Surrogate-model predictions for real and hypothetical materials (not simulated directly)

With ML-r2SCAN+rVV10, we obtain for CdSrSeS in #160 (T = 300 K) a tunnelling percent of conductivity of 4.4.
With ML-r2SCAN meta-GGA, we obtain for ScRh3Au2 in P-3m1 a reflectance (450 nm) of 55.2 %.
With ML-r2SCAN+rVV10 and r2SCAN, we obtain for HgZnSe<sub>2</sub> in #115 an elastic constant (C44) of 25.6 GPa.
Calculations on Ta3NiPd in R3 with ML-r2SCAN meta-GGA yield a net magnetic moment of 0.000 μB per atom.
Calculations on BiLiK<sub>2</sub> in #63 with ML-r2SCAN+rVV10 yield a vibrational free energy (100 K) of 14.2 meV/atom.
Calculations on Pd<sub>3</sub>Cu<sub>2</sub>Al<sub>7</sub>Sr<sub>2</sub>F in #63 with ML-r2SCAN meta-GGA yield a mean interband ε2 from 800 to 2500 nm of 38.7.
Calculations on Sr<sub>2</sub>B<sub>5</sub>O<sub>9</sub>Cl in #10 with ML-r2SCAN meta-GGA yield a volume of 11.9 Å³ per atom.
With ML-r2SCAN meta-GGA, we obtain for Zn<sub>7</sub>Au<sub>3</sub>Cu<sub>2</sub> in #10 a cohesive energy with spin-orbit coupling of 2.53 eV/atom.
With ML-r2SCAN meta-GGA, we obtain for Au<sub>3</sub>Ba<sub>2</sub>NaS<sub>5</sub> in #12 a mean sound speed of 1.67 km/s.
With ML-r2SCAN meta-GGA, we obtain for FeLaB<sub>4</sub> in #187 a resistivity times mean free path of 39.5 ×10⁻¹⁶ Ω m².
With ML-r2SCAN meta-GGA, we obtain for Pd<sub>3</sub>Ag<sub>4</sub>CoAl<sub>3</sub>La<sub>2</sub> in #123 an elastic constant (C12) of 69 GPa.
With ML-r2SCAN meta-GGA, we obtain for Ni<sub>5</sub>B<sub>2</sub>P in #140 a states at Fermi level of 0.473 per eV per atom.